However they are worded, all statements below give machine-learned estimates of the named method's results, not calculations or measurements. Some random noise has been added.

Question: For a defect pair in bulk 2H-WS2 with a vacancy on the S sublattice next to Ca substituting for W, what is the pair binding strength (energy by which the neutral pair lies below its separate neutral constituents) in ML-predicted HSE06? Answer: about 0.9 eV.
What does ML-predicted r2SCAN give for the best-site segregation energy (interface minus semiconductor interior) of the Te-on-Si substitution at the interface that Si(001) forms with amorphous Zr0.9Al0.1O1.95 (remark: an idealized interface; a learned potential made the glass)? about -1.2 eV.
Using ML-predicted r2SCAN, we find that the impurity-modified work of separation for AgMg(110) on TiSi-ended Mn5Si3-type Ti5Si3(10-11) with P at an areal density of 4.9 nm^-2 where the two meet (remark: not checked against measurements) is 1.3 J/m².
For the binding energy for a defect pair in SiGe with interstitial Ag next to the Cr_Ge substitutional defect (remark: all defects neutral), the ML-predicted HSE06 value is 2.3 eV.
In this work, the work of separation (relaxed separated slabs minus the joined interface, per unit area, with the impurity on its preferred side) for the Sn(100)/ruthenium diboride-type RuB2(110) stack with H at a dose of 3.6e14 cm^-2 between the layers (remark: this method has passed no lab check, and failed one on pairs that react) at the ML-predicted r2SCAN+rVV10 level is 1.41 J/m2.
In this work, the film-substrate work of separation (including relaxation, with the impurity remaining on the surface where it is more stable) for the interface between Ta(110) and C-ended antiperovskite-type Ti3AlC(111) containing O impurities at 2.2e14 cm⁻² (remark: this method has passed no lab check, and failed one on pairs that react) at the ML-predicted r2SCAN+rVV10 level is 4.68 J/m2.
Going by ML-predicted r2SCAN+rVV10, the relaxed separation energy per unit area for NiAl(110) on molybdenum disilicide-type MoSi2(001) with Si at an areal density of 11.4 nm^-2 trapped beneath the film (remark: this method has passed no lab check, and failed one on pairs that react) should be 2.47 J/m².
For the nearest-neighbour configuration of the V_Si defect and Au substituting for Si in 4H-SiC (remark: all defects neutral), the ML-predicted HSE06 pairwise binding energy is 0.9 eV.
The ML-predicted r2SCAN data give the best-site segregation energy (interface minus semiconductor interior) for Li at an interstitial site at the interface of amorphous Hf0.9Si0.1O1.45N0.36 on SiGe(001) (remark: an idealized interface; a learned potential made the glass) as -2.3 eV.
The ML-predicted r2SCAN interfacial segregation energy (energy at the preferred interface site, taking the semiconductor interior as zero) for Zn substituting for Si at the Si(001) face beneath a layer of Ca (remark: an idealized interface) is -2.75 eV.
For the interfacial work of separation of the Ir(111)/PtCoO2(01-12) (delafossite structure) interface after the addition of 7.2 N atoms per square nanometre (remark: not checked against measurements), ML-predicted r2SCAN yields 1.0 J/m².
The ML-predicted r2SCAN data give the bulk-to-interface segregation energy for an interface between Ag3Sb and Si(111) containing an extra Pt atom between lattice sites (remark: an idealized interface) as -1.4 eV.
[ML-predicted r2SCAN] The relaxed separation work for the W(110)/molybdenum disilicide-type MoSi2(101) interface with O at an areal density of 4.9 nm^-2 (remark: not checked against measurements) is 2.1 J/m².
Based on ML-predicted HSE06, the binding energy (drop in energy from two distant neutral defects to one neutral pair) for Si2N2O (Cmc21) with the Ag interstitial sitting right next to a single Ni atom replacing N is estimated at 3.4 eV.
Turning to the defect in Ge made by adding an interstitial Li atom to the SV complex, the ML-predicted HSE06 neutral-interstitial binding energy amounts to 2.13 eV.
